# A fitted model's guesses for materials that may not exist (not first-principles results)

[ML-r2SCAN+rVV10] RuAl(110) deposited on Al-ended Ti3AlC2(0001) (remark: this method failed a lab check): work of separation = 3.97 J/m²